Estimates, from a fitted model

Table. ML-estimated mean atomic volume [Å³ per atom].
AgMn(SO4)2 = 12.52
SrBi₂ (Cmcm) = 33.5
SbH₇C₄SBr₂O₂ = 14.14
FeH₄SeO₆ = 10.18
K₅Pt₂F₁₃ = 15.11
K2Mg2Ta6Se6N6O3 (P63cm) = 19.03
K2AgTiF6 (Immm) = 16.01
RbLi₃Sn₂Si₁₂O₃₀ = 12.84